# A fitted model's guesses for possibly hypothetical materials

PbSnO3–PbZrxHf1−xO3 (x = 0.5) heterointerface, (001) orientation, at the in-plane lattice constant of KNbO3 by an ML model of a dielectric-dependent hybrid with spin–orbit coupling (remark: this method failed a lab check) => electron barrier from the first layer into the second 0.19 eV
monolayer GaTe on Ir(111) by ML-r2SCAN+rVV10 with HSE06 band edges (remark: this method failed a lab check) => electron barrier 0.82 eV
NiHfS2 in P3m1 by ML-r2SCAN+rVV10 => mean lattice thermal conductivity with one isotope of each element at 300 K by the Boltzmann equation in r2SCAN 8.1 W/(m K)
Eu on Cd2SeTe(001) by ML-r2SCAN meta-GGA => interface energy -4.49 J/m²
crystalline VN on amorphous SiO2 by ML-r2SCAN meta-GGA (remark: a learned potential made the glass; this method failed a lab check) => effective work function 3.96 eV
AcHf2N3 in P63/mmc by ML-r2SCAN, quasi-harmonic to first order => mean linear thermal expansion at 300 K by r2SCAN 6.9 10⁻⁶/K
ZnW8 in No. 127 by ML-r2SCAN meta-GGA => bulk modulus 287 GPa
Er5Ga3 on 3C-SiC(001) by ML-r2SCAN with HSE06 band edges (remark: this method failed a lab check; 4f levels left out) => electron barrier 0.37 eV
V12S29 in No. 12, neutral sulfur vacancy (Vac_S), under sulfur-rich conditions by ML-r2SCAN meta-GGA => formation energy 0.22 eV
Ti4Al4Os5Pd15 in No. 123, (001) facet by ML-r2SCAN meta-GGA => surface energy 1.65 J/m2
a-FeHfB (atomic ratio Fe:Hf:B = 76:9:15) by ML-r2SCAN meta-GGA (remark: a learned potential made the glass) => formation energy 0.02 eV/atom
Sr3GeSeS3 in No. 31, neutral selenium vacancy (VSe), under selenium-rich conditions by ML-r2SCAN meta-GGA => formation energy 3.64 eV